These calculated values have been blurred a little, so none is exact

Crystal  Symmetry  Case  Theory  Result
monoclinic HfO2  P21/c  substitutional scandium on the hafnium sublattice next to tantalum replacing a hafnium atom  approximate HSE06  binding energy associated with Sc_Hf(-1) + Ta_Hf(-1) → Sc_Hf–Ta_Hf(-2) 0 eV
monoclinic ZrO2  -  Ti occupying one Zr site paired with Y at a site normally held by Zr at nearest-neighbour distance  approximate HSE06  fixed-charge binding energy (q = 0) 0.54 eV